Bi₃N₃O₂Si [No. 42] was studied in ML-r2SCAN shifted to the HSE06 gap, where its direct optical absorption onset E_onset at 10 μm⁻¹ equals 2.91 eV.